ML-r²SCAN+rVV10 gives rhombohedral Cd1 Mo1 Te2 [R-3m, rhombohedral] a shear modulus of 22.4 GPa.